{"compound": "LaIn2Ag3S6", "space_group": "C2", "method": "ML-r²SCAN+rVV10", "predicted slope of the minimum direct gap vs. ln(V/V0) [eV]": -0.07}
{"compound": "Cu3Ge4Rh3SO12", "space_group": "Imma", "method": "ML-DFT (r2SCAN)", "predicted slope of the minimum direct gap vs. ln(V/V0) [eV]": -2.78}
{"compound": "PbZnCs5Br11", "space_group": "P2_1/c", "method": "ML-r²SCAN+rVV10", "predicted slope of the minimum direct gap vs. ln(V/V0) [eV]": 0.83}